At the ML-r²SCAN+rVV10 level, Sb-Se-La glass (35 at.% Se and 15 at.% La, balance Sb) (remark: a learned potential made the glass) shows a formation energy per atom of -0.5 eV per atom.
At the ML-r²SCAN+rVV10 level, magnesium germanium yttrium oxide glass (Mg0.46Ge0.45Y0.09O1.495) (remark: a learned potential made the glass) shows a formation energy per atom of -2.4 eV per atom.